amorphous Te77Bi23 oxide; ML-DFT-r2SCAN (remark: a learned potential made the glass); static relative permittivity 24.1
GaLuSr2Se5 [Cmc2_1]; ML-DFT-HSE06; estimated energy band gap 2.07 eV
V3Cd3Na4O12Br [P-43n]; ML-DFT-r2SCAN; formation energy -2.13 eV/atom
Ag4GaAl3La6Sr2 [F-43m]; ML-DFT-r2SCAN; electron-phonon resistivity at 300 K 227 μΩ cm
Ga14In12SbAsP28 [P-42m]; ML-DFT-r2SCAN; ε∞ (r2SCAN) 10.5
Rb12Ba2CeAu3O8 [C2/m]; ML-DFT-HSE06; estimated energy band gap 0.71 eV
SrGaS3 [P1]; ML-r2SCAN and r2SCAN+rVV10; electronic part of the relative permittivity (εel) 4.96
a-As8Sb32Te60; ML-r2SCAN+rVV10 (remark: a learned potential made the glass); Young's modulus 20.6 GPa